formula, symmetry, system, theory, result
hexagonal Ta4SrO11, P6322, -, ML-DFT-HSE06, high-frequency relative permittivity 4.42
monoclinic Ge4SeO3, P2/m, "O–Se exchange defect, charge: 0", ML-r2SCAN+rVV10, formation energy of a close antisite pair 1.11 eV